ScZn5Ag12Hg2 (space group R-3) by ML-DFT (r2SCAN) → CIELAB lightness L* 88
hexagonal Al(CO3)F (space group P-6) by ML-r2SCAN+rVV10 shifted to the HSE06 gap → direct-transition absorption coefficient α(589 nm) 0 per μm